Surrogate-model predictions

estimated r2SCAN+rVV10 gives the hexagonal La (0001)/rhombohedral Fe2O3 (0001) interface (remark: this method failed a lab check: work of separation) a work of separation W_sep of 3.06 J/m^2.
estimated r2SCAN+rVV10 predicts that the trigonal Li2CeP2 (0001)/rhombohedral CuInO2 (11-20) interface has a work of separation W_sep of 1.14 J/m^2.
estimated r2SCAN+rVV10 predicts that I4/mcm Hf2Ge(101) on P21212 Pd7Se4(010) has a work of separation W_sep of 3.72 J/m^2.
estimated r2SCAN+rVV10 predicts that the orthorhombic ZrTe5 (010)/orthorhombic Ag3PSe4 (010) interface (remark: this method failed a lab check: work of separation) has a work of separation W_sep of 0.28 J/m^2.